Estimated by a model fitted to DFT

With ML-estimated HSE06, we obtain for a defect pair of a Cr interstitial defect and C incorporated on the O sublattice in hexagonal lanthana (P-3m1) a pair binding energy (positive if bound) for neutral pair from neutral constituents of 2.3 eV.